| formula | theory | grain-boundary segregation free energy ΔG_seg [eV] |
|---|---|---|
| O in the Mo matrix (T = 500 K) | ML-DFT (r2SCAN) | -2.69 |
| Ba in the Co matrix (T = 400 K) | ML-DFT (r2SCAN) | -2.22 |
| O in the Ni matrix (T = 400 K) | ML-DFT (r2SCAN) | -1.33 |
| In in the Mo matrix (T = 600 K) | ML-DFT (r2SCAN) | -0.93 |
| Au in Cu at 500 K | ML-DFT (r2SCAN) | -0.33 |
| La in the Ni matrix (T = 850 K) | ML-DFT (r2SCAN) | -2.19 |
| Rh in the Cu matrix (T = 700 K) | ML-DFT (r2SCAN) | -0.13 |
| Au in the Ni matrix (T = 450 K) | ML-DFT (r2SCAN) | -0.62 |
| Ta in Al at 800 K | ML-DFT (r2SCAN) | -0.31 |
| Au in the Ni matrix (T = 550 K) | ML-DFT (r2SCAN) | -0.61 |
| Cl in the Al matrix (T = 850 K) | ML-DFT (r2SCAN) | -1.39 |
| Sr in the Co matrix (T = 850 K) | ML-DFT (r2SCAN) | -1.98 |
| Br in the Ti matrix (T = 700 K) | ML-DFT (r2SCAN) | -0.53 |
| Ta in the Al matrix (T = 550 K) | ML-DFT (r2SCAN) | -0.32 |
| Co in the Ti matrix (T = 600 K) | ML-DFT (r2SCAN) | -0.66 |
| Mg in the Pt matrix (T = 800 K) | ML-DFT (r2SCAN) | 0.05 |